Approximate values from a learned model for materials that may not exist

Within ML-r2SCAN+rVV10, amorphous Te70La26Zr4 oxide (remark: a learned potential made the glass) is found to have a mass per unit volume of 5.58 g/cm^3.
amorphous Co70Al22Y8 oxynitride with 15% N was studied in ML-r2SCAN+rVV10 (remark: a learned potential made the glass), where its mass per unit volume equals 4.97 g/cm^3.
amorphous Al0.29B0.27Si0.23P0.21O1.825 was studied in ML-r2SCAN+rVV10 (remark: a learned potential made the glass), where its mass per unit volume equals 2.28 g/cm^3.
amorphous Y58P42 oxynitride with 50% N was studied in ML-r2SCAN+rVV10 (remark: a learned potential made the glass), where its mass per unit volume equals 4.41 g/cm^3.
Within ML-r2SCAN meta-GGA, amorphous Mo0.79Ni0.21 (remark: a learned potential made the glass) is found to have a mass per unit volume of 9.88 g/cm^3.
amorphous SiYOxNy (Si:Y = 77:23, O:N = 50:50) was studied in ML-r2SCAN+rVV10 (remark: a learned potential made the glass), where its mass per unit volume equals 3.44 g/cm^3.
Within ML-r2SCAN+rVV10, amorphous Ti0.92Mg0.08O1.92 (remark: a learned potential made the glass) is found to have a mass per unit volume of 3.89 g/cm^3.
Within ML-r2SCAN+rVV10, amorphous Sn0.75Al0.14Ga0.11O1.875 (remark: a learned potential made the glass) is found to have a mass per unit volume of 6.15 g/cm^3.